Neural-network predictions for real and hypothetical materials (not calculations).

ML-HSE06 on a learned potential's paths gives vacancy-mediated N self-diffusion in C19H11BrN2O3 in P-1, no. 2 (ion charge: 2, path: the easiest) a migration barrier of 1.14 eV.